Estimates, from a fitted model

For each compound: ML-estimated photoelectric threshold [eV]; ML-estimated formation enthalpy [eV/atom]; ML-estimated high-frequency dielectric constant; ML-estimated band gap energy [electron volts]; ML-estimated bulk modulus [GPa]
GeH5Sb2CI3, 5.26 -0.08 5.3 1.3 11.5
V1.75I0.25O5, 8.57 -2.11 5.2 2.1 60
PdCl4, 7.50 -0.41 5.2 1.4 15.7
ZrS1.7Se0.3, 6.79 -1.73 8.1 1.6 38.8
Si0.1Te1.9Ir0.67, 4.93 -0.34 19.1 0.39 89
InH5CI3N2, 5.70 -0.35 3.75 2.1 10.6
VCu3Se3, 5.23 -0.43 10.2 0.71 55
Cs3Au2I9, 6.17 -0.81 7.5 1.2 11.9